# A fitted model's guesses for possibly hypothetical materials (not simulated directly)

ML-r²SCAN+rVV10 with HSE06 band edges predicts that the H interstitial (H$_{i}$) in indium arsenide [F-43m] (remark: further charges may be stable) has a (+/0) defect level above the top of the valence band of 0.4 eV.